Surrogate-model predictions

| Formula | Functional | Remark | Work of separation [J/m²] |
|---|---|---|---|
| CoSi2 (111) [Fm-3m]/ScAlN2 (110) [Pmc21] [wurtzite (10-10)] interface | surrogate r²SCAN+rVV10 | this method failed a lab check: work of separation | 1.93 |
| BeTe (111)B [F-43m]/KTbS2 (0001) [R-3m] interface | surrogate r²SCAN+rVV10 | - | 0.55 |
| CoSi2 (110) [Fm-3m]/PdCu3 (100) [Pm-3m] interface | surrogate r²SCAN+rVV10 | - | 3.46 |
| Zr2Ni (110) [I4/mcm]/Ti (0001) [P63/mmc] interface | surrogate r²SCAN+rVV10 | - | 3.97 |
| InGaP2 (100) [P-4m2] [zincblende (110)]/Ca3WO6 (10-1) [P21/c] interface | surrogate r²SCAN+rVV10 | - | 1.26 |
| Sr3SnO (100) [Pm-3m]/Ho2O2Se (01-11) [P-3m1] interface | surrogate r²SCAN+rVV10 | this method failed a lab check: work of separation | 1.44 |
| PtTe2 (0001) [P-3m1]/PtSn (10-10) [P63/mmc] interface | surrogate r²SCAN+rVV10 | - | 0.7 |
| HfO2 (10-1) [P21/c]/LiZnN (100) [F-43m] interface | surrogate r²SCAN+rVV10 | - | 1.89 |
| V3Sb (110) [Pm-3n]/Sc2O3 (110) [Ia-3] interface | surrogate r²SCAN+rVV10 | this method failed a lab check: work of separation | 2.51 |
| P6/mmm LaCu2(10-11) on R-3m KNdS2(0001) | surrogate r²SCAN+rVV10 | this method failed a lab check: work of separation | 0.41 |
| R-3m NaTmS2(10-14) on Immm LiC(011) | surrogate r²SCAN+rVV10 | - | 0.53 |
| RbTmO2 (10-14) [R-3m]/CuI (11-20) [P63mc] interface | surrogate r²SCAN+rVV10 | - | 0.56 |
| Bi (01-12) [R-3m]/Pt5Se4 (001) [P21/c] interface | surrogate r²SCAN+rVV10 | - | 0.88 |
| NiTe2 (0001) [P-3m1]/CuAu3 (111) [Pm-3m] interface | surrogate r²SCAN+rVV10 | - | 1.18 |
| P63/mmc Be(0001) on P213 CoSi(100) | surrogate r²SCAN+rVV10 | - | 3.09 |
| TiGa3 (001) [I4/mmm]/Ta (100) [Im-3m] interface | surrogate r²SCAN+rVV10 | - | 3.71 |
| I41/amd YSi2(001) on Amm2 BaTiO3(100) | surrogate r²SCAN+rVV10 | this method failed a lab check: work of separation | 1.61 |
| CaCN2 (01-12) [R-3m]/NaLuS2 (10-14) [R-3m] interface | surrogate r²SCAN+rVV10 | - | 0.57 |
| film of CuAu (101) on Ti-ended Ti3SiC2 (0001) (312 MAX structure) | surrogate r²SCAN+rVV10 | this method has passed no lab check, and failed one on pairs that react | 3.99 |
| Re (0001) [P63/mmc]/SrMg (100) [Pm-3m] interface | surrogate r²SCAN+rVV10 | - | 2.54 |
| I41/amd Sn(100) on Cmc21 Ag2GeS3(010) | surrogate r²SCAN+rVV10 | this method failed a lab check: work of separation | 0.75 |
| TaAs (001) [I41md]/PtGe (001) [Pnma] interface | surrogate r²SCAN+rVV10 | - | 3.55 |
| NbIr (110) [P4/mmm]/Hf5Ge3 (10-10) [P63/mcm] interface | surrogate r²SCAN+rVV10 | - | 4.87 |
| Ag (100) [Fm-3m]/TiCoSb (110) [F-43m] interface | surrogate r²SCAN+rVV10 | this method failed a lab check: work of separation | 2.13 |